Y3CrSe6 (Pnnm), neutral Se vacancy, Se-rich by ML-r2SCAN meta-GGA => formation energy E_f 2.48 eV
AlTi2N3 (P4/nmm), neutral Ti vacancy, Ti-rich by ML-r2SCAN meta-GGA => formation energy E_f 2.63 eV
FeHgSn (P63mc), neutral Sn vacancy, Sn-rich by ML-r2SCAN meta-GGA => formation energy E_f 0.78 eV
cadmium metagermanate (Pna2_1, No. 33), neutral missing oxygen atom (V(O)), under oxygen-rich conditions by ML-r2SCAN meta-GGA => formation energy E_f 3.55 eV
Sc3SbSe2 (R-3m, No. 166), neutral missing scandium atom (V(Sc)), under scandium-rich conditions by ML-r2SCAN+rVV10 => formation energy E_f 1.07 eV
cadmium diarsenide (C222_1, No. 20), neutral missing arsenic atom (V(As)), under arsenic-rich conditions by ML-r2SCAN+rVV10 => formation energy E_f 1.81 eV
VW3 (Immm, No. 71), neutral missing tungsten atom (Va(W)), under tungsten-rich conditions by ML-r2SCAN meta-GGA => formation energy E_f 4.16 eV
ThCuPSe (P3m1, No. 156), neutral missing selenium atom (V(Se)), under selenium-rich conditions by ML-r2SCAN meta-GGA => formation energy E_f 3.90 eV
Mo2LaS2 (P2_1/m, No. 11), neutral missing molybdenum atom (V(Mo)), under molybdenum-rich conditions by ML-r2SCAN meta-GGA => formation energy E_f 0.89 eV
Mg5O3 (Immm), neutral O vacancy, O-rich by ML-r2SCAN meta-GGA => formation energy E_f 6.10 eV
TeMoO6 (P2_1/c, No. 14), neutral missing oxygen atom (V(O)), under oxygen-rich conditions by ML-r2SCAN meta-GGA => formation energy E_f 1.61 eV
CdLa2 (Pnma, No. 62), neutral missing cadmium atom (V(Cd)), under cadmium-rich conditions by ML-r2SCAN meta-GGA => formation energy E_f 1.54 eV
Tl8In4Sb3As6P3 (P4/mmm, No. 123), neutral missing indium atom (V(In)), under indium-rich conditions by ML-r2SCAN+rVV10 => formation energy E_f 1.86 eV
CaFe4Sb12 (Im-3, No. 204), neutral missing iron atom (V(Fe)), under iron-rich conditions by ML-r2SCAN meta-GGA => formation energy E_f 0.84 eV
PdHfS2 (P3m1, No. 156), neutral missing sulfur atom (V(S)), under sulfur-rich conditions by ML-r2SCAN meta-GGA => formation energy E_f 2.48 eV
MgZrNi2Bi2 (I-42d, No. 122), neutral missing bismuth atom (V(Bi)), under bismuth-rich conditions by ML-r2SCAN meta-GGA => formation energy E_f 4.06 eV